# Values estimated by a neural network for materials that may not exist (not first-principles results)

ML-DFT-r2SCAN predicts that melt-quenched amorphous TeO<sub>2</sub>-MgO-SiO<sub>2</sub> (molar ratio 75:19:6) (remark: a learned potential made the glass) has a dielectric constant κ (static) of 17.